Calculated results with some random noise added

A complex of F substituting for O and a missing O atom in α-quartz GeO2 (P3121) was studied in approximate HSE06 (remark: F_O–v_O(+3) may not be converged), where its distance of the +3/+1 level below the conduction band equals 3.12 eV. A single Al atom replacing Zn next to the H interstitial in zinc-blende ZnS was studied in approximate HSE06, where its depth of the +2/0 level below the CBM equals 1.53 eV. A nearest-neighbor pair of an O atom at an interstitial site and W replacing a Hf atom in monoclinic HfO2 was studied in approximate HSE06 (remark: W_Hf–O_i(-2) is lower with its parts further apart), where its transition level above valence band (-1/-2) equals 3.82 eV. Within approximate HSE06, the Ca_Ga-Ge_Ga complex in beta-Ga2O3 (C2/m) is found to have a transition level for +1/0 relative to the VBM of -0.26 eV. Ta(i) carrying total charge +5 in ZnO (wurtzite) was studied in approximate HSE06 (remark: In r2SCAN a form with the displaced host atom further from the guest, or the host further rearranged, lies up to 0.8 eV below the lowest compact form), where its migration barrier (within the (0 0 1) plane) equals 1.75 eV. F substituting O and migrating via a O vacancy, q = +3 in SrTiO3 (I4/mcm) (tetragonal) was studied in approximate r2SCAN (remark: The guest and the vacancy have formal charges of one sign, so they may repel, and be kept together only by the definition), where its hopping barrier for long-range diffusion (in all three dimensions) equals 0.34 eV. C on N's site next to a vacancy of B in BN (F-43m) was studied in approximate HSE06 (remark: C_N–v_B can rearrange into a lower defect), where its neutral complex dissociation energy equals 1.7 eV. The Sn-on-Ga substitution paired with substitutional Mn on the Ga site at nearest-neighbour distance in wurtzite GaN was studied in approximate HSE06, where its energy of the +2/+1 transition above the valence band top equals 0.66 eV.